| Compound | Symmetry | System | Functional | Remark | Result |
|---|---|---|---|---|---|
| Mg₄Ir₂InY | P6̄m2, #187 | - | ML-r2SCAN | - | plasma frequency 4.3 eV |
| Ca₃GeO | Pm3̄m, #221 | lanthanum dopant on a germanium site | ML-HSE06 | further charges may be stable | transition level above valence band (+1/0) 0.2 eV |
| Gd₂CuO₄ (gadolinium cuprate) | I4/mmm, #139 | V(O) migration, ion charge: -2, path: the easiest | ML-HSE06 on a learned potential's paths | - | migration barrier 0.7 eV |
| Ta3Ir on amorphous ZrO2 | - | - | ML-r2SCAN | a learned potential made the glass; this method failed a lab check | effective work function 4.0 eV |
| BaMnF₆ | R3̄m, #166 | - | ML-HSE06 | - | electronic permittivity 2.6 |
| TiWO₅ | I4̄, #82 | - | ML-r²SCAN+U | - | electronic permittivity 5.5 |
| BaP₂ | P4₃2₁2, #96 | V(Ba) migration, ion charge: 2, path: the easiest | ML-r²SCAN on a learned potential's paths | - | migration barrier 0.9 eV |
| ZrPdZn | Pnma, #62 | (013) face | ML-PBEsol | - | work function 4.1 eV |
| La2O2(CN2) | P-3m1 | - | ML-r2SCAN | without LO-TO splitting | highest zone-center phonon 2111 cm⁻¹ |
| LaYCr2O8 | I-4m2 | interstitial H | an ML model of the study of a defect (r²SCAN, against HSE06's band edges) | further charges may be stable | defect's formation energy in mid-gap, under the growth that favours it 0.6 eV |
| film of Ir₀.₉Ho₀.₁O₁.₉₅ on gallium nitride | - | - | ML-r²SCAN with hybrid band edges | a learned potential made the glass; this method failed a lab check; 4f levels left out | electron barrier 0.9 eV |
| MgHf in contact with silica | - | - | ML-r2SCAN | a learned potential made the glass; this method failed a lab check | effective work function 3.3 eV |